Learned estimates of DFT results for materials that may not exist:

Compound  Space group  Functional  Work function [eV]
(100)-oriented cubic AlMg3 surface  #221  ML-r²SCAN  3.75